Estimates from a network trained on simulations.

| compound | theory | remark | predicted Tauc gap [eV] |
|---|---|---|---|
| amorphous SiO2-B2O3-Lu2O3 (molar ratio 62.1:29:9) | ML-r²SCAN with HSE06's shift | a learned potential made the glass; this method failed a lab check | 6.97 |
| amorphous Si0.79La0.12B0.09O0.87N0.68 | ML-r²SCAN with HSE06's shift | a learned potential made the glass; this method failed a lab check | 5.00 |
| amorphous Ge28Se58Te10S4 | ML-r²SCAN with HSE06's shift | a learned potential made the glass; this method failed a lab check | 1.47 |
| amorphous Al2O3-WO3-SnO2-Ga2O3 (molar ratio 58.2:18:18:5.7) | ML-r²SCAN with HSE06's shift | a learned potential made the glass; this method failed a lab check | 4.34 |
| amorphous Te80Sb12Si8 | ML-r²SCAN with HSE06's shift | a learned potential made the glass; this method failed a lab check | 0.63 |
| amorphous Sb10La8Se82 | ML-r²SCAN with HSE06's shift | a learned potential made the glass; this method failed a lab check | 1.35 |
| amorphous Al0.52Y0.48O1.25N0.17 | ML-r²SCAN with HSE06's shift | a learned potential made the glass; this method failed a lab check | 4.58 |
| amorphous ZnO-WO3-In2O3 (molar ratio 78.1:17.7:4.2) | ML-r²SCAN with HSE06's shift | a learned potential made the glass; this method failed a lab check | 3.29 |
| amorphous Te56S25Ge19 | ML-r²SCAN with HSE06's shift | a learned potential made the glass; this method failed a lab check | 0.81 |
| amorphous Te46Ge37As17 | ML-r²SCAN with HSE06's shift | a learned potential made the glass; this method failed a lab check | 0.47 |
| amorphous Ge41Se21Sb20Te18 | ML-r²SCAN with HSE06's shift | a learned potential made the glass; this method failed a lab check | 0.43 |
| amorphous Al2O3-La2O3-Nb2O5-SrO (molar ratio 58.6:11.7:9.9:19.8) | ML-r²SCAN with HSE06's shift | a learned potential made the glass; this method failed a lab check | 4.84 |